Surrogate-model predictions

Calculations on Al₀.₅₆₂₅Ga₀.₄₃₇₅As₀.₃₇₅Sb₀.₆₂₅/Hg₀.₂₅Cd₀.₁₈₇₅Mg₀.₅₆₂₅S, strained to InP (001) with ML-HSE06+SOC (remark: this method failed a lab check) yield a conduction-band edge of the second layer above that of the first layer of -0.83 eV.

Calculations on GaSb/In₀.₇₅Al₀.₂₅As₀.₁₂₅P₀.₈₇₅, strained to GaSb (001) with ML-HSE06+SOC (remark: this method failed a lab check) yield a conduction-band edge of the second layer above that of the first layer of -0.23 eV.

With ML-HSE06+SOC, we obtain for ZnS/In₀.₂₅Al₀.₇₅As₀.₃₇₅P₀.₆₂₅, strained to GaP (001) (remark: this method failed a lab check) a conduction-band edge of the second layer above that of the first layer of -0.39 eV.

With ML-HSE06+SOC, we obtain for ZnTe₀.₀₆₂₅Se₀.₉₃₇₅/Si, strained to Ge (001) (remark: this method failed a lab check) a conduction-band edge of the second layer above that of the first layer of -0.66 eV.

With ML-HSE06+SOC, we obtain for Ga₀.₃₇₅In₀.₆₂₅As/Cd₀.₃₇₅Mg₀.₆₂₅S₀.₂₅Se₀.₃₇₅Te₀.₃₇₅, strained to GaAs (110) (remark: this method failed a lab check) a conduction-band edge of the second layer above that of the first layer of 0.41 eV.

Calculations on Al0.875Ga0.125Sb/Hg0.125Zn0.875Se0.1875Te0.8125 on InAs(110) with ML-HSE06+SOC (remark: this method failed a lab check) yield a conduction-band edge of the second layer above that of the first layer of -0.37 eV.

With ML-HSE06+SOC, we obtain for In0.625Al0.1875Ga0.1875As/Al0.5625Ga0.4375As0.625Sb0.375 on InP(001) (remark: this method failed a lab check) a conduction-band edge of the second layer above that of the first layer of 0.80 eV.

Calculations on Sn₀.₀₉₃₇₅Ge₀.₉₀₆₂₅/Al₀.₈₇₅In₀.₁₂₅As, strained to Ge₀.₉Sn₀.₁ (001) with ML-HSE06+SOC (remark: this method failed a lab check) yield a conduction-band edge of the second layer above that of the first layer of 0.33 eV.

Calculations on Zn0.3125Cd0.6875Se/In0.6875Al0.25Ga0.0625As0.9375P0.0625 on InAs0.5625P0.4375(001) with ML-HSE06+SOC (remark: this method failed a lab check) yield a conduction-band edge of the second layer above that of the first layer of 0.01 eV.

With ML-HSE06+SOC, we obtain for Ga₀.₈₁₂₅Al₀.₁₈₇₅P/AlAs, strained to GaSb (001) (remark: this method failed a lab check) a conduction-band edge of the second layer above that of the first layer of 0.35 eV.

With ML-HSE06+SOC, we obtain for Al₀.₀₆₂₅Ga₀.₉₃₇₅As₀.₅₆₂₅Sb₀.₄₃₇₅/GaAs, strained to GaAs (110) (remark: this method failed a lab check) a conduction-band edge of the second layer above that of the first layer of -0.07 eV.

With ML-HSE06+SOC, we obtain for CdS/InAs, strained to InP (001) (remark: this method failed a lab check) a conduction-band edge of the second layer above that of the first layer of -0.28 eV.

Calculations on In0.8125Ga0.1875As/In0.625Al0.375As on InP(110) with ML-HSE06+SOC (remark: this method failed a lab check) yield a conduction-band edge of the second layer above that of the first layer of 0.45 eV.

Calculations on In₀.₄₃₇₅Ga₀.₅₆₂₅As₀.₁₂₅P₀.₈₇₅/AlAs, strained to GaAs (110) with ML-HSE06+SOC (remark: this method failed a lab check) yield a conduction-band edge of the second layer above that of the first layer of -0.03 eV.

Calculations on In₀.₀₆₂₅Al₀.₈₇₅Ga₀.₀₆₂₅P/Al₀.₅Ga₀.₅As₀.₂₅P₀.₇₅, strained to In₀.₁₂₅Ga₀.₈₇₅P (001) with ML-HSE06+SOC (remark: this method failed a lab check) yield a conduction-band edge of the second layer above that of the first layer of 0.27 eV.

Calculations on Al₀.₅In₀.₅As/InP, strained to GaAs (001) with ML-HSE06+SOC (remark: this method failed a lab check) yield a conduction-band edge of the second layer above that of the first layer of -0.29 eV.